# Values estimated by a neural network for possibly hypothetical materials (not calculations)

compound & space group & functional & refractive index at 589 nm (along c) \\
\hline
SrY$_{2}$Se$_{4}$ & No. 62 & ML-r2SCAN+rVV10 shifted to the HSE06 gap & 2.66 \\